# Machine-learning estimates for possibly hypothetical materials

Calculations on U5Cu4Te10Mo5 (No. 164) with ML-r2SCAN+rVV10 yield a formation energy of -0.48 eV per atom.

Calculations on ordered HgSe0.5S0.5 (No. 33) with ML-r2SCAN yield a formation energy of -0.21 eV per atom.